Estimated by a model fitted to DFT

| compound | symmetry | system | functional | remark | result |
|---|---|---|---|---|---|
| 4H-SiC | P63mc, hexagonal | Al_C–Co_i complex | ML-predicted HSE06 | shallow levels aren't counted | transition level above valence band (+2/+1) 0.54 eV |
| wurtzite AlN | P63mc, hexagonal | Be_Al–Sr_Al complex | ML-predicted HSE06 | shallow levels aren't counted | transition level above valence band (-1/-2) 2.25 eV |
| monoclinic Ga2O3 | - | Sr_Ga–Te_O complex | surrogate HSE06 | shallow levels aren't counted | transition level above valence band (+3/+1) 1.35 eV |
| theta-Al2O3 | C2/m, monoclinic | Ni_Al–W_Al complex | ML-HSE06 | shallow levels aren't counted | transition level above valence band (+2/+1) 2.2 eV |
| monoclinic HfO2 | P21/c, monoclinic | Li_Hf–Si_Hf complex | ML-predicted HSE06 | shallow levels aren't counted | transition level above valence band (-3/-4) 5.41 eV |
| β-Si3N4 | - | As_N–Ge_Si complex | ML-predicted HSE06 | shallow levels aren't counted | transition level above valence band (0/-2) 4.37 eV |
| α-quartz SiO2 | - | Y_Si–Na_i complex | estimated HSE06 | shallow levels aren't counted | transition level above valence band (+2/+1) 0.18 eV |
| cubic diamond (C) | - | Ga_C–P_C complex | estimated HSE06 | shallow levels aren't counted | transition level above valence band (+2/+1) 0.03 eV |